Machine-learning estimates, not calculations

diamond cubic Si (space group Fd-3m), interstitial H next to interstitial Si by surrogate HSE06 => binding energy (positive if they attract) (Fermi level at the conduction band's bottom) 1.79 eV
monoclinic HfO2 (space group P21/c, #14), S_O–Y_Hf complex by ML-estimated HSE06 (remark: shallow levels aren't counted) => transition level above valence band (-1/-2) 5.67 eV
zinc-blende ZnS (space group F-43m, #216), diffusion of interstitial Nb, net charge 0 by ML-predicted r2SCAN => migration barrier 1.12 eV
fcc Rh (space group Fm-3m, #225), Rh-vacancy-assisted migration of Rh-site Ge by ML-estimated r2SCAN => migration barrier 1.55 eV